compound & symmetry & theory & maximum plasma frequency [eV] \\
\hline
Ta4NbSi3 & I4/mcm & ML-r2SCAN & 3.0 \\
Sc-Mg-Ag compound ScMg$_{5}$Ag & Cmcm, #63 & ML-r2SCAN & 4.4 \\
Ba$_{16}$CrCoSi$_{4}$ (barium chromium cobalt silicide) & C2/m, #12 & ML-r2SCAN & 1.1 \\
Ni-Co-Sn compound Ni$_{9}$CoSn$_{2}$ & P4/mmm, #123 & ML-r2SCAN & 3.0 \\
Fe-Cu-Ag-Pt compound FeCu$_{5}$AgPt$_{8}$ & P3m1, #156 & ML-r2SCAN & 6.6 \\
Sc4CPSe2 & P2/m & ML-r2SCAN & 3.9 \\
La-Ta-Hf compound LaTaHf$_{3}$ & P6$_{3}$/mmc, #194 & ML-r2SCAN & 3.5 \\
Ca-Ti-Ni compound CaTiNi$_{2}$ & R3m, #160 & ML-r2SCAN+rVV10 & 4.0 \\
Ca-Pd-Y-Au compound CaPdYAu & I$\bar{4}$m2, #119 & ML-r2SCAN & 5.4 \\
Ac8Fe2HRh5Au2 & I-4m2 & ML-r2SCAN & 2.0 \\
Ba$_{6}$Pt$_{2}$S (barium platinum sulfide) & P2$_{1}$/c, #14 & ML-r2SCAN & 1.5 \\
Y-Zr-Ga compound Y$_{5}$ZrGa$_{4}$ & P4/mmm, #123 & ML-r2SCAN & 3.5 \\
Ba5In2As & I4/mcm & ML-r2SCAN & 1.8 \\
Sc-Mg-Au compound ScMg$_{2}$Au$_{2}$ & Pmmn, #59 & ML-r2SCAN & 5.2 \\
Rh-Pt-Al compound Rh$_{5}$PtAl$_{4}$ & P4/mmm, #123 & ML-r2SCAN & 4.7 \\
La-Cu-Al compound La$_{2}$CuAl$_{3}$ & Fmmm, #69 & ML-r2SCAN & 3.2 \\
Sc-Hf-Rh-Sn compound ScHfRh$_{4}$Sn$_{2}$ & Pmmm, #47 & ML-r2SCAN & 5.2 \\
Ni$_{3}$TaGe$_{2}$ (nickel tantalum germanide) & Cmmm, #65 & ML-r2SCAN & 4.1 \\
Th$_{3}$Re$_{12}$Si$_{6}$Hg & I4/mmm, #139 & ML-r2SCAN & 3.0 \\
MgAg14Ga & Amm2 & ML-r2SCAN & 7.0 \\
Ca-La-Co compound Ca$_{2}$La$_{3}$Co$_{4}$ & P2$_{1}$/c, #14 & ML-r2SCAN & 1.5 \\
TiAuAsCl & P4/nmm, #129 & ML-r2SCAN & 3.5 \\
Y-Mg-Al compound YMg$_{4}$Al$_{3}$ & I4/mmm, #139 & ML-r2SCAN & 4.8 \\
V-Mn-Cu compound VMnCu & R3m, #160 & ML-r2SCAN & 3.8 \\
Sr$_{8}$MgNi$_{7}$Ge$_{10}$ (strontium magnesium nickel germanide) & I$\bar{4}$2m, #121 & ML-r2SCAN & 3.6 \\
Zn$_{2}$Rh$_{3}$P (zinc rhodium phosphide) & P$\bar{3}$m1, #164 & ML-r2SCAN & 4.6 \\
Ca-Y-Hf-Ni compound CaY$_{7}$Hf$_{4}$Ni$_{24}$ & R$\bar{3}$m, #166 & ML-r2SCAN & 2.5 \\
Ca-Nb-Pt compound CaNbPt$_{2}$ & P4/mmm, #123 & ML-r2SCAN & 5.1 \\
Sc-Cr-Zn compound ScCr$_{2}$Zn$_{2}$ & Cmcm, #63 & ML-r2SCAN & 3.5 \\
Sr-Zn-In compound Sr$_{6}$ZnIn & I4/mmm, #139 & ML-r2SCAN & 3.0 \\
BaB$_{2}$SbRh$_{5}$F & Amm2, #38 & ML-r2SCAN & 3.6 \\
Zn-Pt-Au compound ZnPtAu & I4mm, #107 & ML-r2SCAN & 7.8 \\